Estimated by a model fitted to DFT

surrogate r2SCAN+rVV10 gives a film of cubic cobalt disilicide (110) on trigonal barium antimonate (10-11) (remark: this method failed a lab check: work of separation) a work of separation of 1.93 J/m².
surrogate r2SCAN+rVV10 gives a film of cubic LuMg(111) on tantalum nitride (10-10) (P-62m) a work of separation of 3.77 J/m².
surrogate r2SCAN+rVV10 gives Im-3m Mo(111) on I4/mcm Ir3Si(001) a work of separation of 5.24 J/m².
surrogate r2SCAN+rVV10 gives a film of cubic YIr2(100) on hcp osmium(10-11) a work of separation of 4.89 J/m².
surrogate r2SCAN+rVV10 predicts that a film of tetragonal iron palladium (001) on hexagonal magnesium telluride (10-10) (remark: this method failed a lab check: work of separation) has a work of separation of 1.23 J/m².
surrogate r2SCAN+rVV10 predicts that a film of cubic LaRh2(110) on hexagonal tantalum disilicide (10-10) has a work of separation of 4.31 J/m².
surrogate r2SCAN+rVV10 predicts that P63mc MoN(10-10) on Cmcm ScGe2(021) has a work of separation of 2.36 J/m².
surrogate r2SCAN+rVV10 gives a film of cubic LaPd3(100) on pyrite-type palladium diantimonide (100) a work of separation of 2.42 J/m².